Machine-learning estimates for real and hypothetical materials (not calculations)

AlCo3Ga2 [P-3m1]
functional: ML-r2SCAN meta-GGA
ħω_p: 4.32 eV